These calculated values have been blurred a little, so none is exact

## alpha-Al₂O₃ in R3̄c, Si–Zn complex (Si(Al)–Zn(Al))
approximate HSE06 results
double donor level (2+/+) above Ev: -0.06 eV

## beta-Ga₂O₃, Ti–vacancy complex (Ti(Ga)–V(O))
approximate HSE06 results
transition level (3+/+) above Ev: 2.24 eV

## GaN, Si–vacancy complex (Si(Ga)–V(N))
approximate HSE06 results
E_bind ((Si(Ga)–V(N))[2+] from Si(Ga)[+] + V(N)[+], positive if bound): -1.78 eV

## ordered Hf₀.₅Zr₀.₅O₂ in Pc, N–Ta complex (N(O)–Ta(Hf)), an ordered alloy
approximate HSE06 results
E_bind ((N(O)–Ta(Hf))[2+] from N(O)[+] + Ta(Hf)[+], positive if bound): -0.31 eV

## Si, Au–Se complex (Au(Si)–Se(Si))
approximate HSE06 results
E_bind ((Au(Si)–Se(Si))[+] from Au(Si)[0] + Se(Si)[+], positive if bound): 1.44 eV

## Ge, single vacancy (V(Ge))
approximate HSE06 results
acceptor level (0/-) above Ev: 0.26 eV

## ZnGaInO₄ in P2/m, Mg–F complex (Mg(Zn)–Fᵢ), an ordered alloy
approximate HSE06 results
remark: Mg_Zn–F_i can rearrange into a lower defect
acceptor level (0/-) above Ev: 0.5 eV

## GaAs, Be–Ga complex (Be(Ga)–Ga(As))
approximate HSE06 results
E_bind ((Be(Ga)–Ga(As))[+] from Be(Ga)[-] + Ga(As)[+] + h⁺, positive if bound): 0.76 eV

## HfO2 in P21/c, Ru migration by the interstitial mechanism, monoclinic, charge +1, unpaired electrons: 1
approximate HSE06 results
Em in the (1 0 0) plane: 3.49 eV

## monoclinic ZrO₂, Cl–vacancy complex (Cl(O)–V(O))
approximate HSE06 results
E_bind ((Cl(O)–V(O))[2+] from Cl(O)[+] + V(O)[+], positive if bound): -0.13 eV

## GeO2 in P3121, Li migration by the interstitial mechanism, α-quartz, charge +1
approximate r²SCAN results
migration energy along [0 0 1]: 0.61 eV

## zircon-type HfSiO₄, vacancy–vacancy complex (V(O)–V(O))
approximate HSE06 results
E_bind ((V(O)–V(O))[3-] from V(O)[2-] + V(O)[-], positive if bound): 0.38 eV

## 4H-SiC in P63mc, Ge on Si's site next to Ti on Si's site
approximate HSE06 results
acceptor level (0/-) above Ev: 2.94 eV

## tetragonal TiSrO₃ in I4/mcm, Na–vacancy complex (Na(Sr)–V(Sr))
approximate HSE06 results
remark: sensitive to the host's soft mode; the perfect host can distort, which the reference lacks
E_bind (EF = Ev + Eg/2, positive if bound): 0.17 eV

## cubic BN, C–Mg complex (C(B)–Mg(B))
approximate HSE06 results
E_bind ((C(B)–Mg(B))[+] from C(B)[+] + Mg(B)[0], positive if bound): 0.03 eV

## wurtzite AlN in P63mc, Sc on Al's site next to a vacancy of Al
approximate HSE06 results
remark: Sc_Al–v_Al can rearrange into a lower defect; v_Al can rearrange into a lower defect
E_bind (p-type limit, EF = Ev, positive if bound): 0.07 eV

## bixbyite In₂O₃, F–F complex (Fᵢ–Fᵢ)
approximate HSE06 results
remark: F_i–F_i(+1) can rearrange into a lower defect; F_i–F_i can rearrange into a lower defect; F_i(+1) can rearrange into a lower defect; F_i can rearrange into a lower defect
E_bind ((Fᵢ–Fᵢ)[+] from Fᵢ[0] + Fᵢ[+], positive if bound): 0.2 eV

## MgO in Fm-3m, Li on Mg's site next to N on O's site
approximate HSE06 results
acceptor level (0/-) above Ev: 1.49 eV